Machine-learning estimates, not calculations

compound  theory  remark  work of separation [J/m²]
Cu(111) in contact with β-silicon nitride-structured Si₃N₄(0001)  ML-predicted r²SCAN+rVV10  this method failed its lab check  1.5
MoC(112̄0)/YTaO₄(001) interface  ML-predicted r²SCAN+rVV10  this method failed a lab check: work of separation  1.99
RuAl(111)/Bi₂Te₂Se(0001) interface  ML-predicted r²SCAN+rVV10  this method failed a lab check: work of separation  2.52
Rh(111)/Ti₂GaC(0001) interface  ML-predicted r²SCAN+rVV10  -  6.06
Sm₂O₂S(0001)/CdGeAs₂(110) interface  ML-predicted r²SCAN+rVV10  -  0.7
Ta(110)/HoHg(110) interface  ML-predicted r²SCAN+rVV10  -  3.03
Pt₃Ge₂(100)/TiW(111) [bcc (111)] interface  ML-predicted r²SCAN+rVV10  -  5.36
TiC(100)/TiSi₂(001) (Cmcm) interface  ML-predicted r²SCAN+rVV10  -  2.35
LaSF(001)/CdSiAs₂(110) interface  ML-predicted r²SCAN+rVV10  -  0.77
R-3c Ni3C(10-14) on I4/mmm TiGa3(001)  ML-predicted r²SCAN+rVV10  -  3.85
NiAl(110) on Ta-ended TaN(10−11) (tungsten carbide structure)  ML-predicted r²SCAN+rVV10  this method has passed no lab check, and failed one on pairs that react  3.65
Os(0001)/La₂BiO₂(103) interface  ML-predicted r²SCAN+rVV10  -  2.08